compound, space group, theory, estimated E_gap [eV]
orthorhombic C3H14Cl5N, Ccce, ML-HSE, 6.22
rhombohedral Co2Ag4GeAuF16, R3, ML-HSE, 1.37
monoclinic Mg3S3Cl4, Cm, ML-HSE, 3.37
BaPtTaO6, P312, ML-HSE, 0.45
Sr3CrF8, Pmmm, ML-HSE, 4.19
rhombohedral KCa3(TeO3)4, R32, ML-HSE, 0.12
trigonal Ag2PdCl6, P-31m, ML-HSE, 1.54
orthorhombic Ca2LaGaSe3, Pnma, ML-HSE, 0.44
triclinic C11H8FNO, P-1, ML-HSE, 3.60
triclinic CsHfPS5, P-1, ML-G0W0 with spin-orbit coupling, 3.72
trigonal La2Ag12Hg3Se15, P3, ML-HSEsol, 0.00
monoclinic ZnCaYBiO6, P2_1, ML-HSE, 3.17
monoclinic C14H10CuN6O4, Cc, ML-HSE, 3.59
monoclinic Pb2CdO2Br2, C2/m, ML-HSE, 3.14
tetragonal Rb24PbMn7I40, I-4m2, ML-HSEsol, 3.14
tetragonal V7InGeP4O22, P4_2nm, ML-HSE, 2.46